Every entry in this file is a machine-learned estimate of what the listed functional would return, not a calculated or measured result. Some random noise has been added.

For a single chromium interstitial at the junction of LaGa$_{2}$ and Si(100) (remark: an idealized interface), the ML-predicted r2SCAN interface segregation energy (referenced to the dopant inside the semiconductor, negative if the best interface site attracts it) is about -1.2 eV.
Evaluating the dopant segregation energy for a single zirconium interstitial at the interface that Si(100) forms with Li (remark: an idealized interface) with ML-predicted r2SCAN gives about -0.6 eV.
Modelling interstitial hafnium at the boundary between Ge(111) and a film of MoSi$_{2}$ (remark: an idealized interface) with ML-predicted r2SCAN, one finds that the segregation energy (dopant energy at the best interface site minus that inside the semiconductor) is -2.7 eV.
In this work, the dopant segregation energy (positive if the dopant prefers the semiconductor interior to every interface site) for the Hf$_{3}$Si$_{2}$ (U3Si2 type)/Si(111) interface with a substitutional selenium atom (remark: an idealized interface) at the ML-predicted r2SCAN level is -2.1 eV.
The dopant segregation energy (positive if the dopant prefers the semiconductor interior to every interface site) that ML-predicted r2SCAN assigns to the Bi/Si(111) interface with tin at a site normally held by Si (remark: an idealized interface) is -0.5 eV.
Method: ML-predicted r2SCAN; property: minimum segregation energy (interface minus semiconductor interior, at the most favourable site); structure: gallium occupying one Ge site placed at the Li (bcc)-on-Ge(110) interface (remark: an idealized interface); value: -0.5 eV.
In ML-predicted r2SCAN, the bulk-to-interface segregation energy associated with a single lithium interstitial at the In (body-centred tetragonal)/Ge(110) interface (remark: an idealized interface) is about -0.8 eV.
The ML-predicted r2SCAN interfacial segregation energy for molybdenum at an interstitial site at the buried interface of Pt$_{3}$Si-covered SiGe(100) (remark: an idealized interface) is -2.2 eV.
This section concerns the niobium interstitial in the interfacial region of ZrSi$_{2}$/Si(110) (remark: an idealized interface), whose dopant segregation energy (best interface site relative to the semiconductor interior, negative if the interface is preferred) in ML-predicted r2SCAN is about -1.89 eV.
For an extra molybdenum atom between lattice sites located at the SiGe(110)/Ni$_{2}$Si (Co2Si type) boundary (remark: an idealized interface), the ML-predicted r2SCAN segregation energy (best interface site versus semiconductor bulk, negative values favour pile-up) is -1.9 eV.
As for one aluminum atom in place of a host Si atom at the interface that SiGe(100) forms with LaPd$_{3}$ (remark: an idealized interface), the segregation energy (final minus initial energy as the dopant leaves the semiconductor interior for the best interface site) with ML-predicted r2SCAN comes out at -0.8 eV.
System: bismuth at a site normally held by Si placed at the TiRh$_{3}$-on-Si(100) interface (remark: an idealized interface); functional: ML-predicted r2SCAN; segregation energy: -0.77 eV.
System: substitutional nitrogen at an interface site in the TaV$_{2}$/Si(110) stack (remark: an idealized interface); functional: ML-predicted r2SCAN; segregation energy per atom (most stable interface position minus a position inside the semiconductor): -2.8 eV.
Going by ML-predicted r2SCAN, the segregation energy per atom (most stable interface position minus a position inside the semiconductor) for the Al_Ge substitutional defect at the interface that Ge(100) forms with amorphous TiZrO$_{4}$ (remark: an idealized interface; a learned potential made the glass) should be about -1.5 eV.
The value we adopt for the ML-predicted r2SCAN segregation energy (minimum dopant energy over interface sites minus its energy within the semiconductor) of the Zr$_{5}$Ge$_{3}$ (Mn5Si3 type)/SiGe(100) heterointerface hosting the Mn_i defect (remark: an idealized interface) is -2.8 eV.
Estimated energy of segregation (dopant at the optimal interface site minus dopant in the semiconductor) for one chlorine atom in an interstitial position at the plane of contact between Ti$_{2}$N and SiGe(100) (remark: an idealized interface) (ML-predicted r2SCAN): -2.3 eV.
